Estimates, from a fitted model

compound | ML-estimated energy gap [eV]
Br8Cs2Hg3 3.1
SrMgV2Ag1.4Tl0.6O8 2.5
Cl6RuTl2 1.6
Sn2SbS1.86Se0.14I3 1.6
Nd2BaNb2O9 4.0
ZnH2Se2F8 4.7
Tm2WS6 1.6
In0.95Ga0.05As 0.45
InO6Sb0.5Ta0.5Sr2 4.1
Li6Tl2Cd5Cl18 4.6
Ti0.25Si0.75O2 4.7
Ba2MnGe2O7 3.6
SnO0.02Se0.98 0.9
Ce0.9Eu0.1O1.885 3.1
Ag4HfTe4 1.2
BrS0.18N1.82 2.9
AuCsI4 (C2/c) 1.3
CaAs2CoO7 3.3
NiPS2.7Se0.3 (C2/m) 1.6
LiRb2VBr6 2.2
InCr0.94Cu0.06O3 2.5
Ag0.36Cu2.64PS4 2.4
Bi0.18ISSb0.82 (Pnma) 1.7
Li6Eu3Sn4S14 2.2